Learned estimates of DFT results for materials that may not exist (not calculations):

When Li3La4Hf3Sn6Rh6 [P4/mmm] is calculated with ML-r²SCAN, the B/G is 2.05.
When C6Ag5TaO2Se3 [No. 2] is calculated with ML-r2SCAN + spin-orbit coupling, the conduction-electron spin splitting is 0.0 meV.